A fitted model's guesses.

At the ML-r2SCAN+rVV10 shifted to the HSE06 gap level, O₁₂H₁₂BBrCa₈Pb (space group P1̄, #2) shows an onset of direct absorption at 1 per μm of 4.96 eV.